Output of a DFT surrogate for known or invented materials:

Compound, Space group, System, Theory, Result
Ca3MnO2(AlO3)2, C2/m, "(100) surface, from the bulk band edges", ML-r2SCAN+U, ionization potential 5.88 eV
1L-ZrSe₂/Pt₃Sn (111) interface, -, -, ML-r2SCAN+rVV10, unrelaxed work of separation 0.99 J/m²